Machine-learning estimates, not calculations

compound	symmetry	case	theory	migration barrier [eV]
zincblende ZnSe	No. 216	Al hopping between interstitial positions, neutral charge state	ML-r²SCAN	0.95
YOF	R-3m	Fe migration by the interstitial mechanism, rhombohedral, charge 0	ML-predicted r²SCAN	1.66
Si	Fd-3m	Re migration by the vacancy mechanism, diamond-cubic, on Si's site, paired with a vacancy of Si, charge 0	ML-predicted r²SCAN	1.96
bixbyite In2O3	No. 206	Cd hopping between interstitial positions, 2+ charge state	ML-r²SCAN	0.82
zincblende InP	No. 216	Ni hopping between interstitial positions, 2+ charge state	surrogate r²SCAN	0.9
fluorite-type CaF2	No. 225	Zr hopping between interstitial positions, 4+ charge state	surrogate r²SCAN	2.99
WC-type TaN	No. 187	N-vacancy-assisted migration of N-site Mg	ML-r²SCAN	4.69
SiC	F-43m	Re migration by the vacancy mechanism, 3C, on Si's site, paired with a vacancy of Si, charge +2	ML-predicted HSE06	5.67
GeO2	P42/mnm	Lu migration by the vacancy mechanism, rutile, on Ge's site, paired with a vacancy of Ge, charge -5	surrogate r²SCAN	2.67
tetragonal SnO	No. 129	W hopping between interstitial positions, 4+ charge state	ML-estimated r²SCAN	1.29
C	Fd-3m	Bi migration by the vacancy mechanism, diamond-cubic, on C's site, paired with a vacancy of C, charge +1	ML-HSE06	11.13
bulk 2H-WSe2	No. 194	Hf hopping between interstitial positions, 1+ charge state	surrogate r²SCAN	1.83
orthorhombic YF3	No. 62	B hopping between interstitial positions, 1- charge state	ML-predicted r²SCAN	1.07
monoclinic HfO2	No. 14	B hopping between interstitial positions, 1- charge state	ML-estimated HSE06	2.01
rutile TiO2	No. 136	Ti-vacancy-assisted migration of Ti-site Re, 1- charge state	ML-r²SCAN	2.44
zincblende GaP	No. 216	Si hopping between interstitial positions, 2+ charge state	surrogate r²SCAN	1.17
tetragonal SrTiO3	No. 140	N hopping between interstitial positions, 1+ charge state	surrogate HSE06	1.4
CdTe	F-43m	Pd migration by the interstitial mechanism, zinc-blende, charge +1	estimated HSE06	0.31
hexagonal La2O3	No. 164	O-vacancy-assisted migration of O-site As, 1+ charge state	estimated HSE06	1.23
rhombohedral LiTaO3	No. 161	Ca hopping between interstitial positions, 2+ charge state	estimated HSE06	2.19
rutile SnO2	No. 136	Co hopping between interstitial positions, neutral charge state	ML-estimated r²SCAN	0.26
zincblende GaSb	No. 216	Ga-vacancy-assisted migration of Ga-site Cu, 1+ charge state	ML-estimated HSE06	1.4
hcp Ti	No. 194	Ti-vacancy-assisted migration of Ti-site B	surrogate r²SCAN	1.2
zircon-type HfSiO4	No. 141	Ti hopping between interstitial positions, neutral charge state	ML-estimated r²SCAN	0.61